Machine-learning estimates, not calculations

{"compound": "alpha-Al2O3", "space_group": "R-3c", "system": "K on Al's site next to Nb on Al's site", "method": "ML-predicted HSE06", "binding energy (positive if they attract) (K_Al(-1) + Nb_Al(+2) → K_Al–Nb_Al(+1)) [eV]": 1.47}